Output of a DFT surrogate

Task: estimate the ML-r2SCAN result for Zn5BeBi2Al10Se24 (C2).
Answer: r2SCAN electronic dielectric constant 6.39

Task: estimate the ML-r²SCAN and r²SCAN+rVV10 result for orthorhombic SnBa₃TeS₄ (Cmcm).
Answer: electronic dielectric constant 5.25

Task: estimate the ML-r2SCAN result for HfGe3O8 (P2/c).
Answer: electronic dielectric constant 4.17

Task: estimate the ML-r2SCAN result for cubic GaSI (P2₁3).
Answer: r2SCAN electronic dielectric constant 4.47

Q: What does ML-HSE06 give for triclinic C₂₄H₂₈Co₂ (P1̄)?
A: The electronic dielectric constant is 3.16.

Task: estimate the ML-r²SCANh result for orthorhombic ZnLuRbSe₃ (Cmcm).
Answer: electronic dielectric constant 4.87

Task: estimate the ML-r²SCAN+U and HSE06 result for tetragonal Mn₂ZnF₆ (P4₂/mnm).
Answer: electronic dielectric constant 2.27

Task: estimate the ML-r2SCAN result for SrAgP3O9 (P-1).
Answer: electronic dielectric constant 2.70

Task: estimate the ML-r2SCAN result for orthorhombic CdCa₂As₂ (Cmc2₁).
Answer: r2SCAN electronic dielectric constant 9.1

Task: estimate the ML-r2SCAN result for monoclinic In₂Zn₃S₆ (P2₁).
Answer: r2SCAN electronic dielectric constant 5.50

Q: What does ML-HSE06 give for CsCaLaSn3S7 (P21/m)?
A: The electronic dielectric constant is 6.44.

Task: estimate the ML-r²SCAN+rVV10 and HSE06 result for rhombohedral CeRbS₂ (R3̄m).
Answer: electronic dielectric constant 4.09

Task: estimate the ML-HSE06 result for monoclinic Be₈Si₂Ge₆Sb₃AsP₁₂ (Cm).
Answer: electronic dielectric constant 10.0

Task: estimate the ML-r2SCAN result for Tm2GeTe5 (C2/c).
Answer: electronic dielectric constant 11.4

Task: estimate the ML-r2SCAN result for tetragonal Hf₃Dy₄S₁₂ (P4/ncc).
Answer: electronic dielectric constant 8.1

Task: estimate the ML-r2SCAN result for triclinic AlMg₂Ca₂LiAs₄ (P1̄).
Answer: r2SCAN electronic dielectric constant 7.99